Ru (0001) on top of diamond-structured C (001) | ML-r2SCAN+rVV10 with HSE06 band edges | electron barrier: 4.46 eV
Ga₂PtZr₈ [C2/m, no. 12] | ML-r2SCAN+rVV10 | plasma frequency: 2.33 eV
N₃Ti₄Y [P1, no. 1] | ML-r²SCAN | plasma energy in r2SCAN: 2.22 eV
MoSi₂N₄ monolayer supported on TiN (100) | ML-r2SCAN+rVV10 with HSE06 band edges (remark: this method failed a lab check) | electron barrier: -0.09 eV
Al₃BeGa₃Ni₉Sr₃ [P3m1, no. 156] | ML-r²SCAN | bulk modulus: 80 GPa
MgCdSe2 [Pna21] | ML-r2SCAN+rVV10 | bulk modulus: 51.7 GPa
Ge₄La₂V₃ [P2₁/c, no. 14] | ML-r²SCAN | phonon-limited resistivity at 300 K: 194 μΩ cm
LaO₄Sb [P2₁/c, no. 14], neutral antimony vacancy, Sb-rich | ML-r²SCAN | formation energy: 10.03 eV
amorphous hafnium oxynitride (HfO₁.₅₃N₀.₃₁₃) | ML-r2SCAN+rVV10 (remark: a learned potential made the glass) | formation energy: -3.37 eV/atom
Nb(110) on C-ended WC(0001) (tungsten carbide structure) | ML-r2SCAN+rVV10 (remark: this method failed a lab check) | work of separation: 6.59 J/m²
Ba₆Lu₆O₄₂Rb₈SnTe₇ [R3̄, no. 148] | ML-r2SCAN, quasi-harmonic to first order | mean linear thermal expansion at 300 K by r2SCAN: 8.5 10⁻⁶/K
K2AgInF6 [P2/c] | ML-r²SCAN | hole mass: 5.1 m_e
Ir3Ni on amorphous SiO2 | ML-r²SCAN (remark: a learned potential made the glass; this method failed a lab check) | effective work function: 4.79 eV
P₃Pd₇ScY₂ [I4̄m2, no. 119] | ML-HSE06 | estimated band gap: 0.00 eV
Mn₂O₄Sr [R3̄m, no. 166], one strontium and one manganese atom with their lattice sites swapped, charge: 0 | ML-r2SCAN+U | energy to exchange two nearby atoms: 2.99 eV
CuZn (110) on top of rutile-structured SiO₂ (100) | ML-r2SCAN+rVV10 (remark: this method failed a lab check) | work of separation: 0.30 J/m²
Mn4Rh5Zn [P4/mmm] | ML-r²SCAN | phonon-limited resistivity at 300 K: 18.6 μΩ cm
TaPt₃/Si (110) Schottky junction, with segregated Ir | ML-r2SCAN with HSE06 band edges (remark: this method failed a lab check) | electron barrier: 0.72 eV
K₂Sr₈Te₉ [P2/m, no. 10] | ML-HSE06 | electronic permittivity: 4.92
BaSiO2(TiN2) [Cm] | ML-PBE0 | estimated band gap: 4.01 eV
1T-PdTe₂ (0001) on a tetragonal HgCdTe₂ (001) [zincblende (100)] substrate | ML-r2SCAN+rVV10 with HSE06 band edges (remark: this method failed a lab check) | electron barrier: 0.10 eV
InSe monolayer supported on PtTe | ML-r2SCAN+rVV10 | unrelaxed work of separation: 0.31 J/m²
Pt₃Ru [I4/mmm, no. 139], (103)-oriented surface | ML-r²SCAN | work function: 5.25 eV
AgS₃ScSr [P2₁/m, no. 11], strontium-on-scandium antisite | ML-r2SCAN with HSE06 band edges (remark: further charges may be stable) | transition level above valence band (0/-1): 0.06 eV